| formula | symmetry | theory | linear absorption coefficient (direct transitions, 589 nm) [per μm] |
|---|---|---|---|
| AgCuCdSiTe4 | I-4 | ML-r2SCAN+rVV10 shifted to the HSE06 gap | 11.0 |
| Ag4BrF3 | Pmmn, no. 59 | ML-r2SCAN shifted to the HSE06 gap | 0.1 |
| RbAsV2O8 | P-3 | ML-r2SCAN shifted to the HSE06 gap | 0.0 |
| AgBi3Pd3Pt3S11 | P6_3/mmc, no. 194 | ML-r2SCAN+rVV10 shifted to the HSE06 gap | 24.0 |
| Ca2O8Zr3 | C2/m, no. 12 | ML-r2SCAN shifted to the HSE06 gap | 0.0 |
| Bi10Fe8O27 | Cm, no. 8 | ML-r2SCAN+U shifted to the HSE06 gap | 0.0 |
| Se6Sn2Zr | P2_1, no. 4 | ML-r2SCAN shifted to the HSE06 gap | 12.0 |
| C5H5N6MgO | P2_1/c, no. 14 | ML-r2SCAN+rVV10 shifted to the HSE06 gap | 0.0 |
| Ca5Se6Sr | Pmna, no. 53 | ML-r2SCAN+rVV10 shifted to the HSE06 gap | 0.0 |
| Be4O7SnSr | P6_3mc, no. 186 | ML-r2SCAN shifted to the HSE06 gap | 0.0 |
| Rb16Mg2Mn3I8Cl18 | P-1 | ML-r2SCAN+rVV10 shifted to the HSE06 gap | 0.0 |
| Cs2SrTaF6 | I4/mmm | ML-r2SCAN shifted to the HSE06 gap | 0.1 |